Estimates, from a fitted model

Columns: ML-estimated hardness H [GPa]; ML-estimated shear modulus μ [GPa]; ML-estimated volume per atom V₀ [Å^3]; ML-estimated room-temperature thermal conductivity [W/(m K)]; ML-estimated incompressibility [GPa]
GeBMo: 12.4 149 12.1 22.2 214
YbW2 intermetallic (space group Fd-3m, #227): 6.0 63 19.2 18.9 174
GdB3.6C8.4: 12.8 86 9.9 28.1 143
K2MgSb(SH)S3: 1.24 10.0 25 0.86 18.3
calcium erbium tantalum oxide Ca2ErTaO6: 8.3 84 13.0 2.46 152
sodium indium silicide NaInSi: 2.07 18.7 24 2.38 36.2
manganese nitride Mn3N: 9.3 90 10.9 12.3 149
titanium tungsten carbide Ti0.4W0.6C: 29.8 219 10.3 31.3 347
SrZr4P6: 7.8 61 20 4.78 98
AuSbZr: 4.14 43.9 21 7.8 110
Rb3BaPF10: 0.96 10.3 17.9 0.85 27.2
zinc bismuth oxide ZnBi2O4: 3.28 28.2 15.5 1.60 57
cobalt selenide Co3Se2: 3.27 42.0 15.0 2.85 93
Hf2.5Ni2Sn0.5: 9.5 65 17.1 13.0 151
vanadium cadmium selenide V0.0009Cd1.3Se0.6991: 0.91 16.0 25 0.84 46.5
CrMnFeGeNi: 4.95 72 12.4 6.5 140